Formula & Theory & Remark & Result \\
\hline
SiGe (Ge content 96.875%)/SiGe (Ge content 18.75%), strained to Si$_{0.75}$Ge$_{0.25}$ (001) & ML-HSE06 + spin-orbit coupling & this method failed a lab check & VBO (Si$_{0.03125}$Ge$_{0.96875}$ − Si$_{0.8125}$Ge$_{0.1875}$) 0.79 eV \\
Cd0.75Mg0.25S/In0.1875Ga0.8125As on Ge(110) & ML-HSE06 + spin-orbit coupling & this method failed a lab check & VBO (Cd$_{0.75}$Mg$_{0.25}$S − In$_{0.1875}$Ga$_{0.8125}$As) -1.70 eV \\
AlGaAs (Al content 56.25%)/AlGaAs (Al content 12.5%), strained to GaAs (001) & ML-HSE06 + spin-orbit coupling & this method failed a lab check & VBO (Al$_{0.5625}$Ga$_{0.4375}$As − Al$_{0.125}$Ga$_{0.875}$As) -0.26 eV \\
InP/In0.75Al0.125Ga0.125As0.875P0.125 on AlSb(001) & ML-HSE06 + spin-orbit coupling & this method failed a lab check & VBO (InP − In$_{0.75}$Al$_{0.125}$Ga$_{0.125}$As$_{0.875}$P$_{0.125}$) -0.23 eV \\
In0.75Ga0.25As/AlAs on In0.25Al0.0625Ga0.6875As(110) & ML-HSE06 + spin-orbit coupling & this method failed a lab check & VBO (In$_{0.75}$Ga$_{0.25}$As − AlAs) 0.72 eV \\
GaPSb (Sb content 62.5%)/InGaSb (In content 31.25%), strained to InAs (001) & ML-HSE06 + spin-orbit coupling & this method failed a lab check & VBO (GaP$_{0.375}$Sb$_{0.625}$ − In$_{0.3125}$Ga$_{0.6875}$Sb) -0.22 eV \\
Al0.125Ga0.875As0.75P0.25/Si0.90625Ge0.09375 on GaAs(001) & ML-HSE06 + spin-orbit coupling & this method failed a lab check & VBO (Al$_{0.125}$Ga$_{0.875}$As$_{0.75}$P$_{0.25}$ − Si$_{0.90625}$Ge$_{0.09375}$) -0.09 eV \\
CdS0.0625Se0.3125Te0.625/Cd0.125Mg0.875Te on CdS0.0625Te0.9375(001) & ML-HSE06 + spin-orbit coupling & this method failed a lab check & VBO (CdS$_{0.0625}$Se$_{0.3125}$Te$_{0.625}$ − Cd$_{0.125}$Mg$_{0.875}$Te) 0.43 eV \\
AlSb/AlAsSb (Sb content 50%), strained to GaAs (001) & ML-HSE06 + spin-orbit coupling & this method failed a lab check & VBO (AlSb − AlAs$_{0.5}$Sb$_{0.5}$) 0.52 eV \\
Zn0.1875Mg0.8125Se/In0.4375Al0.125Ga0.4375As on InP(001) & ML-HSE06 + spin-orbit coupling & this method failed a lab check & VBO (Zn$_{0.1875}$Mg$_{0.8125}$Se − In$_{0.4375}$Al$_{0.125}$Ga$_{0.4375}$As) -1.59 eV \\
In0.5Ga0.5As/In0.25Ga0.75As on InP(001) & ML-HSE06 + spin-orbit coupling & this method failed a lab check & VBO (In$_{0.5}$Ga$_{0.5}$As − In$_{0.25}$Ga$_{0.75}$As) -0.09 eV \\
InGaN (In content 12.5%)/In$_{0.3125}$Al$_{0.25}$Ga$_{0.4375}$N, strained to ZnO (0001) & ML-HSE06 + spin-orbit coupling & this method failed a lab check & VBO (In$_{0.125}$Ga$_{0.875}$N − In$_{0.3125}$Al$_{0.25}$Ga$_{0.4375}$N) -0.01 eV \\
Al0.5625Ga0.4375As0.0625Sb0.9375/In0.875Al0.125As on GaSb(001) & ML-HSE06 + spin-orbit coupling & this method failed a lab check & VBO (Al$_{0.5625}$Ga$_{0.4375}$As$_{0.0625}$Sb$_{0.9375}$ − In$_{0.875}$Al$_{0.125}$As) 0.36 eV \\
GaP/Hg$_{0.1875}$Zn$_{0.8125}$S$_{0.5}$Se$_{0.5}$, strained to GaAs (001) & ML-HSE06 + spin-orbit coupling & this method failed a lab check & VBO (GaP − Hg$_{0.1875}$Zn$_{0.8125}$S$_{0.5}$Se$_{0.5}$) 0.59 eV \\
InAs/AlGaSb (Al content 37.5%), strained to In$_{0.625}$Al$_{0.375}$As (001) & ML-HSE06 + spin-orbit coupling & this method failed a lab check & VBO (InAs − Al$_{0.375}$Ga$_{0.625}$Sb) -0.54 eV \\
In$_{0.6875}$Ga$_{0.3125}$As$_{0.75}$P$_{0.25}$/In$_{0.3125}$Al$_{0.6875}$As$_{0.875}$P$_{0.125}$, strained to InP (001) & ML-HSE06 + spin-orbit coupling & this method failed a lab check & VBO (In$_{0.6875}$Ga$_{0.3125}$As$_{0.75}$P$_{0.25}$ − In$_{0.3125}$Al$_{0.6875}$As$_{0.875}$P$_{0.125}$) 0.23 eV \\
Hg$_{0.5625}$Zn$_{0.4375}$S$_{0.9375}$Te$_{0.0625}$/GaAsP (P content 75%), strained to GaAs (001) & ML-HSE06 + spin-orbit coupling & this method failed a lab check & VBO (Hg$_{0.5625}$Zn$_{0.4375}$S$_{0.9375}$Te$_{0.0625}$ − GaAs$_{0.25}$P$_{0.75}$) -0.51 eV \\
Al$_{0.8125}$Ga$_{0.1875}$As$_{0.25}$Sb$_{0.75}$/AlGaSb (Al content 93.75%), strained to AlSb (001) & ML-HSE06 + spin-orbit coupling & this method failed a lab check & VBO (Al$_{0.8125}$Ga$_{0.1875}$As$_{0.25}$Sb$_{0.75}$ − Al$_{0.9375}$Ga$_{0.0625}$Sb) 0.04 eV \\
GaN/In$_{0.25}$Al$_{0.125}$Ga$_{0.625}$N, strained to Al$_{0.1875}$Ga$_{0.8125}$N (0001) & ML-HSE06 + spin-orbit coupling & this method failed a lab check & VBO (GaN − In$_{0.25}$Al$_{0.125}$Ga$_{0.625}$N) -0.19 eV \\
Hg$_{0.0625}$Zn$_{0.9375}$S$_{0.875}$Se$_{0.125}$/Zn$_{0.8125}$Cd$_{0.1875}$S$_{0.0625}$Se$_{0.9375}$, strained to InP (001) & ML-HSE06 + spin-orbit coupling & this method failed a lab check & VBO (Hg$_{0.0625}$Zn$_{0.9375}$S$_{0.875}$Se$_{0.125}$ − Zn$_{0.8125}$Cd$_{0.1875}$S$_{0.0625}$Se$_{0.9375}$) -0.16 eV \\
Cd$_{0.625}$Mg$_{0.375}$S$_{0.8125}$Te$_{0.1875}$/InAlAs (In content 56.25%), strained to InP (110) & ML-HSE06 + spin-orbit coupling & this method failed a lab check & VBO (Cd$_{0.625}$Mg$_{0.375}$S$_{0.8125}$Te$_{0.1875}$ − In$_{0.5625}$Al$_{0.4375}$As) -0.92 eV \\
SiGe (Ge content 93.75%)/AlP, strained to GaAs (110) & ML-HSE06 + spin-orbit coupling & this method failed a lab check & VBO (Si$_{0.0625}$Ge$_{0.9375}$ − AlP) 1.57 eV \\
GaAsSb (Sb content 56.25%)/AlAsSb (Sb content 75%), strained to GaSb (001) & ML-HSE06 + spin-orbit coupling & this method failed a lab check & VBO (GaAs$_{0.4375}$Sb$_{0.5625}$ − AlAs$_{0.25}$Sb$_{0.75}$) 0.44 eV \\
InGaAs (In content 93.75%)/Hg$_{0.4375}$Zn$_{0.5625}$Se$_{0.125}$Te$_{0.875}$, strained to InP (110) & ML-HSE06 + spin-orbit coupling & this method failed a lab check & VBO (In$_{0.9375}$Ga$_{0.0625}$As − Hg$_{0.4375}$Zn$_{0.5625}$Se$_{0.125}$Te$_{0.875}$) -0.24 eV \\